Predictions of a model fitted to DFT for real and hypothetical materials (not simulated directly)

1. CuIr2O6 (space group P-31m), neutral O vacancy, O-rich: ML-DFT (r2SCAN) ΔEf 2.6 eV